{"formula": "Na₈La₃Nb₃Cd₂O₁₈", "sg": "#14", "case": "(120) face, from the bulk band edges", "xc": "ML-HSE06 hybrid DFT", "ionization energy [eV]": 5.41}
{"formula": "GdCu₂InO₄", "sg": "#164", "case": "(0001) face, from the bulk band edges", "xc": "ML-r2SCAN meta-GGA", "ionization energy [eV]": 4.68}
{"formula": "NaHSC₄·H₂C", "sg": "#9", "case": "(010) face, from the bulk band edges", "xc": "ML-r2SCAN meta-GGA", "ionization energy [eV]": 4.81}
{"formula": "Ac₁₈ZrBi₂Ir₃O₄₁", "sg": "#122", "case": "(110) face, from the bulk band edges", "xc": "ML-HSE06 hybrid DFT", "ionization energy [eV]": 4.87}
{"formula": "Fe₄OF₇", "sg": "#4", "case": "(001) face, from the bulk band edges", "xc": "ML-HSE06 hybrid DFT", "ionization energy [eV]": 6.04}
{"formula": "MgGeP₂", "sg": "#122", "case": "(001) face, from the bulk band edges", "xc": "ML-r2SCAN meta-GGA", "ionization energy [eV]": 5.66}
{"formula": "TiPbS2O7", "sg": "Pm-3", "case": "(201) surface, from the bulk band edges", "xc": "ML-r2SCAN meta-GGA", "ionization energy [eV]": 6.94}
{"formula": "Ac₂O₂Te", "sg": "#164", "case": "(011̄7) face, from the bulk band edges", "xc": "ML-r2SCAN meta-GGA", "ionization energy [eV]": 4.32}
{"formula": "Al3GaSb4", "sg": "I-42m", "case": "(001) surface, from the bulk band edges", "xc": "ML-HSE06 hybrid DFT", "ionization energy [eV]": 5.03}
{"formula": "SrMn₂P₂", "sg": "#139", "case": "(103) face, from the bulk band edges", "xc": "ML-r2SCAN meta-GGA", "ionization energy [eV]": 3.74}
{"formula": "Zn₂Be₃Te₅", "sg": "#5", "case": "(101̄) face, from the bulk band edges", "xc": "ML-r2SCAN meta-GGA", "ionization energy [eV]": 5.36}
{"formula": "Ta6V3O11", "sg": "P-3m1", "case": "(10-10) surface, from the bulk band edges", "xc": "ML-r2SCAN meta-GGA", "ionization energy [eV]": 3.96}